Estimates, from a fitted model

# ML-estimated high-frequency dielectric constant; ML-estimated thermal conductivity [W/(m K)]; ML-estimated band gap [eV]; ML-estimated energy of formation [eV/atom]; ML-estimated Debye characteristic temperature [K]
Zr2Bi2TeO6 = 7.5 1.5 1.5 -2.33 295
Ge0.93Se0.06S1.94 = 5.1 3.3 3.2 -0.43 235
Br15Gd2Na9 = 2.91 0.71 4.8 -1.94 174
Ca3Zn5In2O11 = 3.67 5.3 3.2 -2.25 416
Mn0.96Ge0.04O2 (P42/mnm) = 8.8 16 1.0 -1.83 697
Li6MnS4 (P63mc) = 4.14 3.6 3.4 -1.42 442
Sc2CdFe4Te2Se6 = 9.5 1.5 0.65 -0.84 209
SnIrS3 = 10.0 7.2 1.3 -0.54 267
PtBr (F-43m) = 7.7 13 1.2 -0.19 128
Tl9In2P3S15 = 6.4 0.40 2.2 -0.49 150
AlS = 5.9 12 2.6 -1.22 323
Al0.238C0.042In0.04Ga0.68N = 4.81 13 3.6 -0.86 640
Ga2H16Ir2Cl8O11 = 3.00 1.6 2.5 -1.06 255
O2PdP = 4.48 5.8 2.8 -1.56 266
PbTe0.4455N0.0045Se0.35S0.2 (Fm-3m) = 23.7 1.0 0.33 -0.42 168
CoN3 = 8.0 21 2.2 0.52 533